Surrogate-model predictions

formula, theory, remark, ideal work of separation [J/m2]
R-3m Ti5Al2C3(0001) on P-3m1 Co2AlSi2(11-20), ML-estimated r2SCAN+rVV10, -, 4.27
I41md NbP(001) on Fd-3m TiW(110) [bcc (110)], ML-estimated r2SCAN+rVV10, -, 4.51
L12 Ni3Si(100) covered by trigonal Ti3O(10-10), ML-estimated r2SCAN+rVV10, -, 4.77
rock-salt KI(110) covered by cubic InP(110), ML-estimated r2SCAN+rVV10, -, 0.31
P63/mmc Ti(10-10) on I4/mmm Ba2PbO4(001), ML-estimated r2SCAN+rVV10, this method failed a lab check: work of separation, 4.05
cubic V3Si(110) covered by orthorhombic Pd3S(001), ML-estimated r2SCAN+rVV10, -, 4.79
orthorhombic Rb2PtS2(001) covered by bcc Ta(110), ML-estimated r2SCAN+rVV10, this method failed a lab check: work of separation, 0.42
TiAl-terminated Ti3AlC(111) (antiperovskite structure)–Li(110) interface, ML-estimated r2SCAN+rVV10, "this method has passed no lab check, and failed one on pairs that react", 1.83